Formula	Space group	Case	Method	Remark	Result
film of Nb0.6Sn0.4O2.3 on 1L MoTe2	-	-	ML-r2SCAN with hybrid band edges	a learned potential made the glass; this method failed a lab check	electron barrier from the semiconductor into the insulator -0.16 eV
amorphous La68Hf17Ba15 oxynitride with 25% N	-	-	ML-r2SCAN with HSE06's shift	a learned potential made the glass; this method failed a lab check	estimated optical band gap Eg from the Tauc plot 3.11 eV
La2LiMnO9V2	#11	-	ML-r2SCAN+U	-	CBM effective mass 4.6 m₀
Sc-Cu-Al compound ScCu3Al9	#146	-	ML-DFT (r2SCAN)	-	incompressibility 105 GPa
Cu alloyed with As (T = 800 K)	-	-	ML-DFT (r2SCAN)	-	free energy of grain boundary segregation -0.58 eV
cubic ClNaO3	-	at 300 K	ML-DFT (r2SCAN)	-	isotopically pure κph 1.32 W/m-K
RbLi4NbO5	P-1	interstitial O	ML-r2SCAN with HSE06 band edges	further charges may be stable	trap level Et − Ev (0/1-) 2.70 eV
magnesium zinc nitride (MgZn2N2)	#164	(0001) facet	ML-DFT (r2SCAN)	-	surface energy per unit area 0.80 J m-2